Learned estimates of DFT results for known or invented materials (not calculations):

Within ML-r2SCAN, Ta6TiGe2C9 in I4/mmm is found to have a reflectance at 650 nm of 48.3 %.
Within ML-r2SCAN+rVV10, Al2Te6Au3Se4 in P-3m1, trigonal is found to have a reflectance at 650 nm of 45.9 %.
Within ML-r2SCAN, ZrAgInGa in Pmmm, orthorhombic is found to have a reflectance at 650 nm of 50.7 %.
Hf4NiCu in P4/mcc, tetragonal was studied in ML-r2SCAN, where its reflectance at 650 nm equals 63.9 %.
Mg2Ni2Zn in Immm, orthorhombic was studied in ML-r2SCAN, where its reflectance at 650 nm equals 57.7 %.
CaPd2GaCu in P4/nmm, tetragonal was studied in ML-r2SCAN, where its reflectance at 650 nm equals 68.2 %.
Sc3Rh2FeZn3 in P-62m, hexagonal was studied in ML-r2SCAN, where its reflectance at 650 nm equals 58.6 %.
RuRh5B4 in C2/m, monoclinic was studied in ML-r2SCAN, where its reflectance at 650 nm equals 58.5 %.
Within ML-r2SCAN, Mg2Ag3PPt in P4mm, tetragonal is found to have a reflectance at 650 nm of 56.0 %.
Within ML-r2SCAN, Sr3Rh2Ir in Cmmm, orthorhombic is found to have a reflectance at 650 nm of 55.4 %.
Mg3Pd12Bi in P4/mmm, tetragonal was studied in ML-r2SCAN, where its reflectance at 650 nm equals 61.6 %.
Within ML-r2SCAN, Zr4Al2CRu in P-3m1, trigonal is found to have a reflectance at 650 nm of 52.3 %.
Within ML-r2SCAN, YAl5GaRu4Pt4 in P1, triclinic is found to have a reflectance at 650 nm of 51.4 %.
Nd4Ti6Cu2SiN2 in P-3m1, trigonal was studied in ML-r2SCAN, where its reflectance at 650 nm equals 53.4 %.
Al2In3Ga6SnPb4 in Pmma, orthorhombic was studied in ML-r2SCAN, where its reflectance at 650 nm equals 80.8 %.
ScNiRhP in Pmmm, orthorhombic was studied in ML-r2SCAN, where its reflectance at 650 nm equals 51.1 %.
GdMgSn in I4/mmm, tetragonal was studied in ML-r2SCAN, where its reflectance at 650 nm equals 46.1 %.
ordered Al1.5Ga0.5Mg in Cmmm, orthorhombic was studied in ML-r2SCAN, where its reflectance at 650 nm equals 81.9 %.
Pd6Sb in P21/c, monoclinic was studied in ML-r2SCAN, where its reflectance at 650 nm equals 63.8 %.
Ti2P2Al in P4/mbm, tetragonal was studied in ML-r2SCAN, where its reflectance at 650 nm equals 50.4 %.
BaSr2Zn6Ni5Ru in P21/m, monoclinic was studied in ML-r2SCAN, where its reflectance at 650 nm equals 58.4 %.
CoAg2Sn in C2, monoclinic was studied in ML-r2SCAN, where its reflectance at 650 nm equals 60.0 %.
La6TmZn12Cu3HgAu9 in Pmm2 was studied in ML-r2SCAN, where its reflectance at 650 nm equals 65.0 %.
Mg5GaSi2 in Immm was studied in ML-r2SCAN, where its reflectance at 650 nm equals 60.7 %.
Hf4Ag6Ge2Pt9 in P21, monoclinic was studied in ML-r2SCAN, where its reflectance at 650 nm equals 53.8 %.
Ce2Gd6Mg3Ag in C2/c was studied in ML-r2SCAN, where its reflectance at 650 nm equals 55.8 %.
Within ML-r2SCAN, Li3Zn4Ga8Cu3Sn2 in P-4m2, tetragonal is found to have a reflectance at 650 nm of 71.4 %.
Within ML-r2SCAN, WIn5 in I-42d, tetragonal is found to have a reflectance at 650 nm of 57.3 %.
Within ML-r2SCAN, Mg2TiRh2 in Cmmm, orthorhombic is found to have a reflectance at 650 nm of 56.6 %.
Sc5Pt2Ge5 in P21/c, monoclinic was studied in ML-r2SCAN, where its reflectance at 650 nm equals 51.1 %.
AuGa2Bi4 in P-42m, tetragonal was studied in ML-r2SCAN+rVV10, where its reflectance at 650 nm equals 64.7 %.
Within ML-r2SCAN, Y2ZnGa in P4/mmm, tetragonal is found to have a reflectance at 650 nm of 57.1 %.